Estimates for ideal, clean interfaces

surrogate r2SCAN+rVV10 predicts that the Nb(110)/ZrSi(010) interface has a work of interfacial separation of 4.4 J/m2.

surrogate r2SCAN+rVV10 gives the InGaP₂(100) [zincblende (110)]/hexagonal MoS₂(0001) interface a work of interfacial separation of 0.3 J/m2.

surrogate r2SCAN+rVV10 predicts that the Na₂HgO₂(110)/BeO(112̄0) interface has a work of interfacial separation of 1.1 J/m2.

surrogate r2SCAN+rVV10 gives the cubic ZnS(100)/NdN(100) interface a work of interfacial separation of 1.5 J/m2.

surrogate r2SCAN+rVV10 predicts that the AlB2-type YSi₂(112̄0)/BaSiF₆(112̄0) interface (remark: this method failed a lab check: work of separation) has a work of interfacial separation of 0.4 J/m2.

surrogate r2SCAN+rVV10 gives the Pd₃Sn(100)/FePt(101) interface a work of interfacial separation of 3.5 J/m2.

surrogate r2SCAN+rVV10 predicts that the SrHg(110)/InVO₄(010) interface (remark: this method failed a lab check: work of separation) has a work of interfacial separation of 2.2 J/m2.

surrogate r2SCAN+rVV10 predicts that Fm-3m Rh(111) on Fm-3m Pb(110) has a work of interfacial separation of 2.7 J/m2.

surrogate r2SCAN+rVV10 gives the TlBiS₂(011̄2)/RbTmS₂(101̄1) interface a work of interfacial separation of 0.7 J/m2.

surrogate r2SCAN+rVV10 gives the ScB₁₂(110)/Cs(110) interface a work of interfacial separation of 1.2 J/m2.

surrogate r2SCAN+rVV10 predicts that the Hf(0001)/WO₂(100) interface (remark: this method has passed no lab check, and failed one on pairs that react) has a work of separation (WoS) of 3.4 J/m2.

surrogate r2SCAN+rVV10 gives F-43m BN(111)B on R-3c Cr2O3(0001) a work of interfacial separation of 4.7 J/m2.